Estimated by a model fitted to DFT

[surrogate r²SCAN+rVV10] fcc Pt(100) with an orthorhombic Pd3S(111) overlayer: work per unit area to separate the interface into two free surfaces = 3.53 J/m²
[surrogate r²SCAN+rVV10] Fm-3m Pd(111) on Fm-3m YP(100): work per unit area to separate the interface into two free surfaces = 2.77 J/m²